To the reader: each result here is what a machine-learned model estimates the named functional would give, not a calculation or measurement. Some random noise has been added.

This section concerns a pair made of platinum replacing gallium and selenium replacing phosphorus in GaP, whose binding energy (positive if they attract) (between neutral defects) in ML-predicted HSE is 0.5 eV.
The E_b for neutral pair from neutral constituents (positive means attraction) that ML-predicted HSE assigns to C on Al's site next to interstitial F in zinc-blende AlAs (F-43m) is 2.1 eV.
As for a substitutional Te impurity at the O site neighboring a substitutional Si impurity at the O site (TeO–SiO) in monoclinic zirconium(IV) oxide, the binding energy (positive if they attract) (between neutral defects) with ML-predicted HSE comes out at 0.7 eV.
The ML-predicted HSE functional places the binding energy (positive if they attract) (between neutral defects) for the complex formed by the Co interstitial and Re incorporated on the Zr sublattice (Co_i–Re_Zr) in monoclinic ZrO2 (P21/c, #14) at 4.1 eV.
ML-predicted HSE predicts the binding energy (positive if they attract) (between neutral defects) for Bi at the Ga position paired with a Zr interstitial defect in gallium(III) arsenide (GaAs) to be 1.20 eV.
This section concerns a vanadium interstitial defect complexed with a substitutional Al impurity at the B site in zinc-blende boron arsenide, whose pair binding energy (positive = bound) for neutral defects in ML-predicted HSE is about 0.35 eV.
As for interstitial Ag next to interstitial Au in beta-Si3N4 (P63/m), the binding energy (positive if they attract) (between neutral defects) with ML-predicted HSE comes out at 2.9 eV.
ML-predicted HSE puts the binding energy (positive if they attract) (between neutral defects) for Cl replacing S neighboring a Fe interstitial (Cl(S)–Feᵢ) in 2H-MoS₂ at about 0.47 eV.
System: substitutional Mg on the B site next to a vacancy on the B sublattice in zinc-blende BAs; functional: ML-predicted HSE; binding energy (positive if they attract) (between neutral defects): 1.31 eV.
What does ML-predicted HSE give for the E_b (neutral pair from neutral constituents, energy released on pairing) of substitutional Cl on the O site neighboring substitutional As on the O site in hexagonal lanthanum sesquioxide (P-3m1)? about 2.39 eV.
Q: What is the ML-predicted HSE binding energy (positive if they attract) (between neutral defects) for S on O's site next to Se on O's site in InGaZnO4 (P2/m, an ordered alloy)? A: -0.5 eV.
This section concerns a Li_{i}-Cl_{i} pair in monoclinic zirconium oxide, whose E_bind (energy released on pairing) for neutral pair from neutral constituents in ML-predicted HSE is about 3.28 eV.
Question: For a F-for-O substitution next to a Hf-for-Al substitution in corundum (aluminium oxide), what is the binding energy of the complex for neutral defects (> 0 is attractive) in ML-predicted HSE? Answer: 0.8 eV.
According to ML-predicted HSE, the binding energy (neutral pair relative to its separate neutral parts, positive if bound) for the first-neighbour pair formed by an added Zn atom on top of the layer and substitutional Si on the Se site in 1L-MoSe2 equals about 2.41 eV.
